{"formula": "monoclinic YAlZn2Pd10", "sg": "Pm", "xc": "ML-DFT-r2SCAN", "bulk modulus K [GPa]": 155}
{"formula": "AlB4O6N", "sg": "F-43m", "case": "(311) surface, from the bulk band edges", "xc": "ML-DFT-HSE06", "E_vac − E_VBM [eV]": 8.72}
{"formula": "Ba3Ce2O7", "sg": "I4/mmm", "xc": "ML-DFT-r2SCAN", "ε_elec from r2SCAN": 4.38}
{"formula": "amorphous B0.46Si0.35La0.19O1.53N0.1", "xc": "ML-r2SCAN+rVV10", "remark": "a learned potential made the glass", "E_form [eV/atom]": -2.83}